Estimates, from a fitted model

compound | ML-estimated bandgap [electronvolts]
CrSCl, 1.62
P-421m Ba2Ge2MnOS6, 3.17
EuHMoO5, 3.13
Pr1.3Bi0.7S3, 1.32
BiBaS2F, 1.16
K2Sn0.99Pb0.01As2S6 (P-3, No. 147), 1.85
In5Be4Sm2CsS15, 2.83
EuHgGe0.9Sn0.1Se4, 1.99